1. AlNiO4 (C2/c): ML-r²SCAN+U energy offset ΔE to the next same-spin valence band 0.022 eV
2. Mn2OCl2 (P-3m1, trigonal): ML-r²SCAN+rVV10 energy offset ΔE to the next same-spin valence band 0.015 eV
3. calcium cobalt niobium oxide Ca2CoNb2O8 (P-1, triclinic): ML-r²SCAN+U energy offset ΔE to the next same-spin valence band 0.044 eV
4. EuGaMoSClO7 (P4/nmm, tetragonal): ML-r²SCAN+U energy offset ΔE to the next same-spin valence band 0.003 eV
5. SrFe2I8 (C2/m): ML-r²SCAN+U+rVV10 energy offset ΔE to the next same-spin valence band 0.011 eV
6. Ge14H28CuN2O12Se2 (P-1, triclinic): ML-r²SCAN+rVV10 energy offset ΔE to the next same-spin valence band 0.334 eV
7. ordered Hg0.5Mg0.5Cr2Se4 (F-43m, cubic): ML-DFT (r2SCAN) energy offset ΔE to the next same-spin valence band 0.000 eV
8. In2PuBr4F2 (C2/m, monoclinic): ML-r²SCAN+rVV10 energy offset ΔE to the next same-spin valence band 0.175 eV
9. KZnNiClO6 (P312): ML-r²SCAN+U energy offset ΔE to the next same-spin valence band 0.008 eV
10. Ba6PbPu2O12Cl2 (P-3m1): ML-DFT (r2SCAN) energy offset ΔE to the next same-spin valence band 0.027 eV
11. CdV3O8 (P1): ML-r²SCAN+U energy offset ΔE to the next same-spin valence band 0.570 eV
12. strontium cobalt oxide Sr6Co5O15 (R32, rhombohedral): ML-r²SCAN+U energy offset ΔE to the next same-spin valence band 0.006 eV
13. C34H26Co2N8O10 (P-1, triclinic): ML-r²SCAN+rVV10 energy offset ΔE to the next same-spin valence band 0.044 eV
14. BaAg2NiF6 (Pmmn): ML-r²SCAN+U energy offset ΔE to the next same-spin valence band 0.005 eV
15. NpSbO5 (C2/c): ML-DFT (r2SCAN) energy offset ΔE to the next same-spin valence band 0.171 eV
16. rubidium copper iron fluoride Rb2CuFeF7 (C2/c, monoclinic): ML-r²SCAN+U energy offset ΔE to the next same-spin valence band 0.018 eV
17. Cs3LaV3CrF15 (C2/m, monoclinic): ML-r²SCAN+U energy offset ΔE to the next same-spin valence band 0.042 eV
18. SrCa3CoMoO8 (C2/m, monoclinic): ML-r²SCAN+U energy offset ΔE to the next same-spin valence band 0.058 eV
19. cerium hafnium oxide Ce2Hf2O7 (Fd-3m, cubic): ML-r²SCAN+U energy offset ΔE to the next same-spin valence band 0.000 eV
20. CuTi6O15 (P1): ML-r²SCAN+U energy offset ΔE to the next same-spin valence band 0.147 eV
21. mullite-type LaMn2O5: ML-r²SCAN+U energy offset ΔE to the next same-spin valence band 0.002 eV
22. rubidium sodium neptunium fluoride Rb2NaNpF8 (I-4m2, tetragonal): ML-DFT (r2SCAN) energy offset ΔE to the next same-spin valence band 0.427 eV
23. Nd2Y4Cu6HgP2S18 (C2, monoclinic): ML-DFT (r2SCAN) energy offset ΔE to the next same-spin valence band 0.013 eV
24. scandium vanadium oxide Sc3VO7 (P21/m, monoclinic): ML-DFT (r2SCAN) energy offset ΔE to the next same-spin valence band 0.033 eV